ML estimates for known or invented materials (not first-principles results):

1. NiRh4Ta3 [P4/mmm], (210) surface: ML-r2SCAN work function 4.38 eV
2. As3P [Cmcm, no. 63], (112) surface plane: ML-r2SCAN work function 4.78 eV
3. Lu2Cu2Sn [P4/mbm, no. 127], (210) surface plane: ML-r2SCAN work function 3.80 eV
4. Zr3Mg11 [Immm, no. 71], (012) surface plane: ML-r2SCAN work function 3.67 eV
5. ScCo6Ga2Sn4 [P6/mmm, no. 191], (10-11) surface plane: ML-r2SCAN work function 4.41 eV
6. LiIr2Te4 [R-3m, no. 166], (0001) surface plane: ML-r2SCAN+rVV10 work function 5.01 eV
7. ScNbSi [Pnma, no. 62], (101) surface plane: ML-r2SCAN work function 3.56 eV
8. PtBe [P4/mmm, no. 123], (113) surface plane: ML-r2SCAN work function 4.82 eV